Machine-learning estimates, not calculations

ML-HSE06 gives the first-neighbour pair formed by substitutional Fe on the Cd site and one Se atom in place of a host Te atom in zinc-blende CdTe (F-43m) a neutral binding energy of 0.14 eV.
ML-HSE06 gives the Lu_Ge-Te_O complex in alpha-quartz GeO2 (P3121) a binding energy (positive if they attract) (Lu_Ge(-1) + Te_O(0) → Lu_Ge–Te_O(-1)) of 0.52 eV.
ML-HSE06 predicts that the nearest-neighbour pair of one Mo atom in place of a host Ga atom and the S-on-N substitution in wurtzite GaN has a binding energy with pair and constituents neutral of 0.51 eV.
ML-estimated r2SCAN gives the -2 state of Te_O–V_O pair in MgO (rock-salt) an activation energy for migration of 5.02 eV.
ML-predicted HSE06 gives C in place of one Hf atom next to a La_Zr substitution in HfZrO4 (Pc) (an ordered alloy) a binding energy of the +1 complex of 1.31 eV.
ML-estimated HSE06 gives substitutional Sn on the Al site as a nearest neighbour of As on the N sublattice in wurtzite AlN (remark: shallow levels aren't counted) a charge transition level (+4/+3) below the conduction band minimum of 5.56 eV.
ML-estimated HSE06 predicts that the nearest-neighbour pair of Be at a site normally held by C and F on the C sublattice in 4H-SiC (remark: shallow levels aren't counted) has a thermodynamic charge transition level (+2/+1) from the valence band of 0.26 eV.
surrogate HSE06 gives tantalum in place of one hafnium atom beside substitutional arsenic on the oxygen sublattice in monoclinic HfO2 an energy gain upon As_O(+5) + Ta_Hf(+1) → As_O–Ta_Hf(+6) of -0.94 eV.
surrogate HSE06 gives the Sc_Si-Sn_Si complex in alpha-quartz SiO2 (P3221) (remark: shallow levels aren't counted) a E(-1/-2) − E_VBM of 7.18 eV.
surrogate HSE06 gives the Cu interstitial next to Mo substituting for Zn in B4 ZnO a binding energy when E_F lies at the conduction band's bottom of 0.09 eV.
ML-predicted HSE06 gives the C_O-N_O pair in theta-Al2O3 (remark: shallow levels aren't counted) a ε(+1/0) measured down from the conduction band edge of 3.07 eV.
ML-predicted HSE06 predicts that the 1NN complex of C substituting for O with Sn occupying one La site in hexagonal La2O3 (remark: shallow levels aren't counted) has a thermodynamic +3/+1 level above the valence band of 3.06 eV.
ML-predicted HSE06 gives the Ca_Ga-Sn_Ga pair in zinc-blende GaAs a fixed-charge binding energy (q = 0) of 0.26 eV.
surrogate HSE06 gives Li on the B sublattice next to the P_B substitutional defect in c-BN a defect-pair binding energy for Li_B(-1) + P_B(+2) → Li_B–P_B(+1) of 1.97 eV.
estimated HSE06 gives an interstitial C atom and the K-on-In substitution side by side in bixbyite In2O3 (remark: shallow levels aren't counted) a +3/+2 charge-state transition energy above the VBM of 0.17 eV.
ML-HSE06 predicts that the -1 state of Sb atom at an interstitial site in Ga2O3 (β-phase) has a migration energy of 0.62 eV.